# Values estimated by a neural network for possibly hypothetical materials (not simulated directly)

| crystal | space group | case | functional | remark | result |
|---|---|---|---|---|---|
| Sc5Si3/Si(100) interface, with Mo segregated at the interface | - | - | ML-r²SCAN with HSE06 band edges | this method failed a lab check | E_c − E_F at the interface 0.19 eV |
| W3ZrRb2O12 | No. 5 | - | ML-r²SCAN | - | ΔH_f -2.60 eV per atom |
| Al0.375Ga0.625As0.5625Sb0.4375/AlAs0.25Sb0.75 on InP(001) | - | - | ML-HSE06 + spin-orbit coupling | this method failed a lab check | conduction band discontinuity ΔE_c (positive if higher in AlAs0.25Sb0.75) 0.08 eV |
| YLi3B2N4 | No. 164 | - | ML-r²SCAN | - | ΔH_f -1.21 eV per atom |
| Be0.9Hf0.1O1.1/Ge | - | - | ML-r²SCAN with hybrid band edges | a learned potential made the glass; this method failed a lab check | conduction band offset (CBO, Be0.9Hf0.1O1.1 relative to Ge) 3.78 eV |
| LiLaHf2In2SiB3 | C2/m | (001) surface | ML-PBEsol | - | surface energy 0.62 J/m^2 |
| FeHf2Si6 | No. 123 | - | ML-r²SCAN | - | compression modulus 150 GPa |
| AlV2TiB2 | No. 194 | neutral v_Ti, Ti-rich | ML-r²SCAN | - | defect formation enthalpy ΔH_f 5.03 eV |
| antimony triselenide | No. 12 | F_Se | ML-r²SCAN+rVV10 with HSE06 band edges | further charges may be stable | acceptor ionization energy (1−/0) 0.75 eV |
| Al15Au3Cu2La5 | No. 2 | - | ML-r²SCAN | - | compression modulus 87 GPa |
| TaSc5O4 | No. 12 | - | ML-r²SCAN | - | ρ(300 K) 73 μΩ-cm |
| Fr3PtCl5 | P4/mbm | - | ML-r²SCAN+rVV10 | - | estimated band gap 2.50 eV |
| HfTi4Zn | P4/mmm | - | ML-r²SCAN | - | unscreened plasma frequency 3.37 eV |
| MoIn4Se8 | No. 160 | - | ML-r²SCAN+rVV10 | - | isotopically pure average lattice thermal conductivity at 300 K (r2SCAN, BTE) 1.82 W/(m·K) |
| Cu2RuNi9 | No. 164 | (0001) facet | ML-RPBE | - | H adsorption energy (RPBE) -0.45 eV |
| 30.1Ta2O5–49.6SiO2–14.3Al2O3–6Y2O3 glass (mol%) | - | - | ML-HSE06 | a learned potential made the glass | estimated electronic gap counting tail states 4.98 eV |
| Rb2U3O14Te2 | No. 2 | - | ML-HSE06 | - | electronic dielectric constant 3.36 |
| InGaP2(112) [zincblende (110)]/4H SiC(10-10) | - | - | ML-r²SCAN+rVV10 | this method failed a lab check | interface separation energy 2.23 J/m^2 |
| Sn3Ca2O8 | No. 12 | - | ML-r²SCAN | - | isotopically pure average lattice thermal conductivity at 300 K (r2SCAN, BTE) 11.0 W/(m·K) |
| Pt2Tl3Dy12Na9Cl32 | No. 99 | - | ML-r²SCAN+rVV10 | - | m_e* 2.02 m_0 |
| Ga6In2Eu3Yb | No. 164 | (01-11) facet | ML-r²SCAN | - | WF 3.38 eV |
| C6H12N4O6 | No. 14 | - | ML-r²SCAN+rVV10 | - | ΔH_f -0.56 eV per atom |
| amorphous Si86Mo14 oxide | - | - | ML-r²SCAN+rVV10 | a learned potential made the glass | density ρ 2.60 g/cm^3 |
| CsTeO3F | P21/c | - | ML-r²SCAN | - | m_e* 0.74 m_0 |
| PdRaTeO6 | No. 149 | - | ML-r²SCAN+U and HSE06 | - | electronic dielectric constant 4.12 |
| Ba2Sr5Pb3P2 | I4/mmm | - | ML-r²SCAN+rVV10 | - | estimated band gap 0.00 eV |
| Pb3Cd8Mg2As17 | No. 5 | - | ML-r²SCAN+rVV10 | - | compression modulus 48.8 GPa |
| GaAcO3 | No. 221 | carriers: holes | ML-HSE06 with spin-orbit coupling where it matters, averaged at 300 K, over all directions | - | average effective mass of holes with the HSE06 hybrid functional 1.52 m_0 |
| triclinic magnesium pyroborate | - | Al_B | ML-HSE06 | further charges may be stable | E(0/1+) - E_VBM 0.87 eV |
| Ga9Cu2Nb | No. 141 | - | ML-r²SCAN | - | estimated band gap 0.00 eV |
| AuCoRbKO4 | No. 2 | - | ML-r²SCAN+U | - | compression modulus 37.1 GPa |
| PaSnCuCl6 | No. 163 | - | ML-r²SCAN+rVV10 | - | m_e* 26.1 m_0 |